Surrogate-model predictions

Formula  Method  Remark  Ideal work of separation [J m-2]
Pnma Co2Si(101) covered by Cmcm Hf3AlN(001)  ML-predicted r2SCAN+rVV10  -  4.5
Fd-3m SrPd2(100) on F-43m GaP(110)  ML-predicted r2SCAN+rVV10  this method failed a lab check: work of separation  1.79
Pnma Sr3SiO(010) covered by Fm-3m MnS(100)  ML-predicted r2SCAN+rVV10  -  1.09
Cmcm SnSe(010) covered by Pnma NiSi(111)  ML-predicted r2SCAN+rVV10  this method failed a lab check: work of separation  1.46
Fm-3m ThSe(100) covered by Pm-3m NdCd(110)  ML-predicted r2SCAN+rVV10  -  1.32
Pca21 ZrO2(100) covered by P63/mmc Hf(10-10)  ML-predicted r2SCAN+rVV10  this method failed a lab check: work of separation  2.62
Pm-3m BaZrO3(100) on P42/mnm MnF2(110)  ML-predicted r2SCAN+rVV10  -  0.97
Fd-3m MgCu2(110) covered by Pm-3m NdCd(100)  ML-predicted r2SCAN+rVV10  -  2.48